Cmcm BaZnOS(010) on Fm-3m CoSi2(111), fit 2 by ML-r²SCAN+rVV10 (remark: this method failed a lab check) → work of separation 0.9 J/m²
a-Sr0.5Ta0.5O1.5N0.17/GaN interface by ML-r²SCAN with hybrid band edges (remark: a learned potential made the glass; this method failed a lab check) → electron barrier 1.8 eV
β-In0.25Ga1.75O3/β-Al1.25In0.5Ga0.25O3 on β-Al0.25Ga1.75O3(010) by an ML model of a dielectric-dependent hybrid with spin–orbit coupling (remark: this method failed a lab check) → hole barrier from the first layer into the second 0.1 eV
triclinic Cu10Co4InY12Sb2 (P1, #1), (01-1) face by ML-DFT (r2SCAN) → work function 3.3 eV
triclinic Cu2BaSiSeS3 (P1, #1) by ML-DFT (r2SCAN) → bulk modulus 40 GPa
triclinic C32H32N2 (P-1, #2) by ML-r²SCAN+rVV10 → bulk modulus 12 GPa
orthorhombic SnTlLi2CsO4 (Ima2, #46) by ML-r²SCAN+rVV10 → bulk modulus 46 GPa
rhombohedral Sc9Zr9Sb2C3N14 (R-3m, #166) by ML-DFT (PBEsol) → resistivity at 300 K 27 μΩ cm
trigonal Sn2SrSb2As4 (P-3m1, #164) by ML-DFT (PBEsol) → bulk modulus 48 GPa
Ca3In3Ni3Ag9Au5 (Pm) by ML-DFT (r2SCAN) → bulk modulus 91 GPa
tetragonal Cr2Si2AgSn3 (I4/mmm, #139) by ML-DFT (r2SCAN) → predicted band gap 0.0 eV
GaAsSb (Sb content 62.5%)/In0.6875Al0.1875Ga0.125As heterojunction, coherently strained to (001)-oriented InP by ML-HSE06 with spin–orbit coupling (remark: this method failed a lab check) → electron barrier from the first layer into the second -0.4 eV